Machine-learning estimates, not calculations

La on Zr's site next to Sc on Zr's site in Hf0.5Zr0.5O2 in hafnia's polar orthorhombic form, with Hf and Zr in alternate (001) planes was studied in ML-estimated HSE06 (remark: shallow levels aren't counted), where its ε(+2/+1) above the valence band maximum equals 0.44 eV.